Within ML-r²SCAN+rVV10, MgPTe3 in Pmn21, #31 (absolute temperature 300 K) is found to have a lattice thermal diffusivity of 1.21 mm²/s. Within ML-r2SCAN, CsPt2S3 in R-3m, #166 (absolute temperature 300 K) is found to have a lattice thermal diffusivity of 2.05 mm²/s.